Surrogate-model predictions

Within ML-r2SCAN+rVV10, TiN (001)/TaB (101) (remark: this method has passed no lab check, and failed one on pairs that react) is found to have a work of separation of 2.11 J/m². Within ML-r2SCAN+rVV10, tetragonal YPO4 (100) deposited on rhombohedral LiRhO2 (0001) is found to have a work of separation of 0.62 J/m². Within ML-r2SCAN+rVV10, bct In (001) deposited on tetragonal Ga2Te5 (101) (remark: this method failed a lab check: work of separation) is found to have a work of separation of 0.67 J/m². body-centered cubic Nb (100) deposited on trigonal Er2O2Se (01-11) was studied in ML-r2SCAN+rVV10 (remark: this method failed a lab check: work of separation), where its work of separation equals 1.78 J/m².